Machine-learning estimates, not calculations

Formula  Symmetry  System  Functional  Remark  Result
baddeleyite-type HfO2  -  Ag_Hf-Sr_Hf complex  surrogate HSE06  -  binding energy of the pair in charge state -1 1.32 eV
bixbyite In2O3  Ia-3  complex of the Ge-on-In substitution and Be substituting for In at nearest-neighbour separation  surrogate HSE06  shallow levels aren't counted  +1/0 level relative to the VBM 0.96 eV
wurtzite GaN  P63mc  Te occupying one N site and a vacant N site side by side  ML-predicted HSE06  -  binding energy for Te_N(+1) + v_N(0) → Te_N–v_N(+1) 1.05 eV
m-ZrO2  -  P_Zr-Sc_Zr pair  surrogate HSE06  -  energy gain upon P_Zr(+1) + Sc_Zr(0) → P_Zr–Sc_Zr(+1) 0.53 eV
diamond  -  O on C's site next to Pd on C's site  estimated HSE06  -  binding energy (positive if they attract) (O_C(0) + Pd_C(0) → O_C–Pd_C(0)) 4.65 eV
rutile SnO2  -  substitutional Te on the O sublattice paired with interstitial Ni  surrogate HSE06  -  complex binding energy with E_F at the conduction band's bottom 0.53 eV
2H-WSe2  -  N_Se substitutional defect immediately neighbouring Re on the W sublattice  surrogate HSE06  -  defect-pair binding energy for N_Se(-1) + Re_W(+1) → N_Se–Re_W(0) 0.42 eV
α-quartz SiO2  -  one K atom in an interstitial position next to the V_Si defect  ML-estimated HSE06  -  binding energy (attraction positive) for v_Si(-2) + K_i(+1) → v_Si–K_i(-1) 4.57 eV
bixbyite Sc2O3  -  Cu_i defect directly beside interstitial Li  ML-HSE06  -  stabilization energy of the pair in Cu_i(-1) + Li_i(+1) → Cu_i–Li_i(0) 0.75 eV
β-Si3N4  -  O interstitial and Te on the N sublattice side by side  ML-HSE06  shallow levels aren't counted  thermodynamic charge transition level (+2/+1) from the valence band 0.52 eV
wurtzite AlN  -  C_N-Ni_i complex  estimated HSE06  -  binding energy (positive if they attract) (Fermi level at the valence band's top) -0.57 eV
α-quartz GeO2  P3121  Cd on Ge's site next to Ga on Ge's site  estimated HSE06  shallow levels aren't counted  distance of the +1/0 level below the conduction band 4.73 eV
corundum (Al2O3)  -  one Mg atom in place of a host Al atom paired with the Br_O substitutional defect at nearest-neighbour distance  estimated HSE06  -  binding energy of the +3 complex 1.07 eV
4H-SiC  -  As_Si-Mg_Si pair  estimated HSE06  -  equilibrium binding energy at the conduction band's bottom 0.9 eV
Hf0.5Zr0.5O2 in hafnia's polar orthorhombic form, with Hf and Zr in alternate (001) planes  -  complex of a Sr atom occupying a Hf site and an O interstitial  ML-estimated HSE06  shallow levels aren't counted  CBM-referenced depth of ε(+2/0) 4.71 eV
SnO  P4/nmm  Br interstitial [-1], tetragonal  surrogate HSE06  -  migration barrier 0.51 eV
zinc-blende GaAs  -  Zn on Ga's site next to interstitial Fe  ML-HSE06  shallow levels aren't counted  CBM-referenced depth of ε(+1/0) 1.34 eV
β-Ga2O3  C2/m  nearest-neighbour configuration of Mo occupying one Ga site and a single Mo atom replacing Ga  surrogate HSE06  -  binding energy (positive if they attract) (Fermi level at the host's own trapped hole's level) -3.44 eV
rock-salt MgO  -  Fe_Mg bound to a nearest-neighbour Mg vacancy in charge state -2  ML-predicted HSE06  -  migration barrier 2.02 eV
zinc-blende ZnS  -  1NN complex of substitutional Ge on the Zn site with Fe at a site normally held by Zn  ML-estimated HSE06  shallow levels aren't counted  0/-1 thermodynamic level (from VBM) 3.32 eV
hexagonal La2O3  -  one N atom in an interstitial position next to an interstitial Be atom  ML-estimated HSE06  -  charge-conserving binding energy for Be_i(+2) + N_i(+3) → Be_i–N_i(+5) -0.36 eV
cubic BN  -  Si at a site normally held by B and one P atom in place of a host B atom on neighbouring sites  ML-HSE06  -  binding energy (positive if they attract) (between neutral defects) 0.87 eV
InGaZnO4  P2/m  As at a site normally held by Zn next to Sb at a site normally held by In, an ordered alloy  ML-HSE06  shallow levels aren't counted  transition level above valence band (+5/+3) 1.16 eV
NiSi  -  Pd(Si) diffusing via V(Si), orthorhombic  ML-r2SCAN  -  activation energy for migration 1.76 eV
bixbyite Y2O3  -  Ti at a site normally held by Y adjacent to Be on the Y sublattice  surrogate HSE06  -  defect-pair binding energy for Be_Y(-1) + Ti_Y(+1) → Be_Y–Ti_Y(0) 0.7 eV
ZB InP  -  empty P lattice site in the first coordination shell of Te occupying one P site  surrogate HSE06  shallow levels aren't counted  +2/0 thermodynamic level (from VBM) 0.81 eV
B4 ZnO  -  interstitial Cr paired with a N interstitial  ML-predicted HSE06  shallow levels aren't counted  transition level below conduction band (+1/0) 0.35 eV
orthorhombic Si2N2O  -  single S atom replacing N next to the Y_Si substitutional defect  surrogate HSE06  -  pair binding energy (S_N(+1) + Y_Si(0) → S_N–Y_Si(+1)) 0.8 eV
CuAu-type InGaAs2  -  silicon in place of one gallium atom paired with a zirconium atom occupying an indium site, an ordered alloy  surrogate HSE06  -  binding energy of the +2 complex -0.27 eV